According to ML-r²SCAN, LiScBeP2 in P3m1 has an effective mass (holes) of 0.33 m_0.

According to ML-r²SCAN, SrReH9 in P6_3/mmc has an effective mass (holes) of 1.05 m_0.

According to ML-HSE06 with spin-orbit coupling where it matters, averaged at 300 K, zinc metastannate in Amm2 has an average hole effective mass (HSE06) of 1.91 m_0.

According to ML-r²SCAN, Cs3PaGe2S6 in C2/m has an effective mass (holes) of 1.03 m_0.